Properties predicted by machine learning.

ML-r2SCAN with hybrid band edges run on Ti0.6Y0.4O1.8 on Si3Ge (remark: a learned potential made the glass; this method failed a lab check) finished: conduction band offset (barrier for electrons) = 0.84 eV
ML-r2SCAN with hybrid band edges run on Si0.8Zr0.2O1.71N0.19 on 1L-WSe2 (remark: a learned potential made the glass; this method failed a lab check) finished: conduction band offset (barrier for electrons) = 1.77 eV
ML-r2SCAN with hybrid band edges run on Al0.8Si0.2N1.07 on 4H-SiC (remark: a learned potential made the glass; this method failed a lab check) finished: conduction band offset (barrier for electrons) = 0.59 eV
ML-r2SCAN with hybrid band edges run on Ta0.9Mg0.1O1.43N0.61 on 4H-SiC (remark: a learned potential made the glass; this method failed a lab check) finished: conduction band offset (barrier for electrons) = -0.27 eV
ML-r2SCAN with hybrid band edges run on Be0.8Zr0.2O1.2 on SiGe (remark: a learned potential made the glass; this method failed a lab check) finished: conduction band offset (barrier for electrons) = 2.56 eV
ML-r2SCAN with hybrid band edges run on amorphous Ti0.8Sn0.2O2 on GaN (remark: a learned potential made the glass; this method failed a lab check) finished: conduction band offset (barrier for electrons) = 0.50 eV
ML-r2SCAN with hybrid band edges run on Sm0.9Sn0.1O1.55 on SiGe3 (remark: a learned potential made the glass; this method failed a lab check; 4f levels left out) finished: conduction band offset (barrier for electrons) = 1.84 eV
ML-r2SCAN with hybrid band edges run on FeO1.29N0.14 on GaN (remark: a learned potential made the glass; this method failed a lab check) finished: conduction band offset (barrier for electrons) = 0.90 eV
ML-r2SCAN with hybrid band edges run on amorphous Ti0.6Zr0.4O2 on InAs (remark: a learned potential made the glass; this method failed a lab check) finished: conduction band offset (barrier for electrons) = 2.19 eV
ML-r2SCAN with hybrid band edges run on Zr0.9Sn0.1O2 on 3C-SiC (remark: a learned potential made the glass; this method failed a lab check) finished: conduction band offset (barrier for electrons) = 1.64 eV
ML-r2SCAN with hybrid band edges run on Sc0.6Mg0.4O1.3 on 1L-MoTe2 (remark: a learned potential made the glass; this method failed a lab check) finished: conduction band offset (barrier for electrons) = 2.64 eV
ML-r2SCAN with hybrid band edges run on Ho0.9Pr0.1O1.5 on GaN (remark: a learned potential made the glass; this method failed a lab check; 4f levels left out) finished: conduction band offset (barrier for electrons) = 1.29 eV
ML-r2SCAN with hybrid band edges run on Si2B2O7 on 4H-SiC (remark: a learned potential made the glass; this method failed a lab check) finished: conduction band offset (barrier for electrons) = 3.56 eV
ML-r2SCAN with hybrid band edges run on ErPrO3 on 1L-WS2 (remark: a learned potential made the glass; this method failed a lab check; 4f levels left out) finished: conduction band offset (barrier for electrons) = 3.20 eV
ML-r2SCAN with hybrid band edges run on amorphous B0.6Ca0.4O1.11N0.12 on GaN (remark: a learned potential made the glass; this method failed a lab check) finished: conduction band offset (barrier for electrons) = 2.92 eV
ML-r2SCAN with hybrid band edges run on Mg0.6Zr0.4O1.4 on Si3Ge (remark: a learned potential made the glass; this method failed a lab check) finished: conduction band offset (barrier for electrons) = 1.88 eV
ML-r2SCAN with hybrid band edges run on Hf0.8Y0.2O1.63N0.18 on SiGe (remark: a learned potential made the glass; this method failed a lab check) finished: conduction band offset (barrier for electrons) = 1.87 eV
ML-r2SCAN with hybrid band edges run on Ca2Sc2O5 on 1L-MoS2 (remark: a learned potential made the glass; this method failed a lab check) finished: conduction band offset (barrier for electrons) = 3.37 eV
ML-r2SCAN with hybrid band edges run on TiO1.71N0.19 on InAlAs2 (remark: a learned potential made the glass; this method failed a lab check) finished: conduction band offset (barrier for electrons) = 0.25 eV
ML-r2SCAN with hybrid band edges run on amorphous BaYO3 on GaN (remark: a learned potential made the glass; this method failed a lab check) finished: conduction band offset (barrier for electrons) = 1.41 eV
ML-r2SCAN with hybrid band edges run on amorphous Si0.5Er0.5O1.07N0.46 on Si (remark: a learned potential made the glass; this method failed a lab check; 4f levels left out) finished: conduction band offset (barrier for electrons) = 1.80 eV
ML-r2SCAN with hybrid band edges run on Ti0.7Ge0.3O2 on Si (remark: a learned potential made the glass; this method failed a lab check) finished: conduction band offset (barrier for electrons) = 0.52 eV
ML-r2SCAN with hybrid band edges run on Nb0.7Er0.3O2.2 on GaN (remark: a learned potential made the glass; this method failed a lab check; 4f levels left out) finished: conduction band offset (barrier for electrons) = 0.97 eV
ML-r2SCAN with hybrid band edges run on Al0.5Ti0.5O1.5N0.17 on 4H-SiC (remark: a learned potential made the glass; this method failed a lab check) finished: conduction band offset (barrier for electrons) = -0.22 eV